amorphous Si92Pr8 oxide by an ML model of a learned potential -> density (d) 2.47 g/cm3
amorphous (SiO₂)₀.₉(MgO)₀.₁ by an ML model of a learned potential -> density (d) 2.23 g/cm3
amorphous (Al₂O₃)₀.₃₉₂(Ta₂O₅)₀.₂₇₅(SiO₂)₀.₃₃₃ by an ML model of a learned potential -> density (d) 4.41 g/cm3
amorphous Si36Ta33Y31 oxide by an ML model of a learned potential -> density (d) 5.07 g/cm3
amorphous Ge₂₂As₈Se₇₀ (at.%) by an ML model of a learned potential -> density (d) 3.95 g/cm3
amorphous Si₄Sb₁₀Te₆₁S₂₅ (at.%) by an ML model of a learned potential -> density (d) 5.02 g/cm3
amorphous As21Ge8S71 by an ML model of a learned potential -> density (d) 2.59 g/cm3
amorphous (SiO₂)₀.₇(TiO₂)₀.₃ by an ML model of a learned potential -> density (d) 2.53 g/cm3
amorphous Ga₀.₄Sr₀.₃₈Ta₀.₁₈La₀.₀₄O₁.₀₂₉N₀.₃₀₇ by an ML model of a learned potential -> density (d) 5.15 g/cm3
amorphous (SiO₂)₀.₇₄₂(Ta₂O₅)₀.₁₅₇(Al₂O₃)₀.₁₀₁ by an ML model of a learned potential -> density (d) 3.46 g/cm3
amorphous Sb25Ge10Se65 by an ML model of a learned potential -> density (d) 4.78 g/cm3
amorphous (Al₂O₃)₀.₇₃(Y₂O₃)₀.₂₇ by an ML model of a learned potential -> density (d) 3.64 g/cm3
amorphous Si71Ta29 oxynitride with 12% N by an ML model of a learned potential -> density (d) 3.77 g/cm3
amorphous Sc45Ta36Si14Y5 oxide by an ML model of a learned potential -> density (d) 5.27 g/cm3
amorphous Ti57La36Si7 oxide by an ML model of a learned potential -> density (d) 5.04 g/cm3
amorphous Si₉As₂₁Sb₁₆Te₄₆Se₈ (at.%) by an ML model of a learned potential -> density (d) 5.15 g/cm3